Crystal  Symmetry  Case  Theory  Remark  Result
Re(0001)/1L-WSi₂N₄ junction  -  -  ML-r2SCAN+rVV10  -  unrelaxed W_sep 0.48 J/m2
Zn(NH₃)CO₃  Pna2₁  Li dopant on a Zn site (LiZn)  ML-DFT-HSE06  further charges may be stable  acceptor ionization energy (−/0) 1.06 eV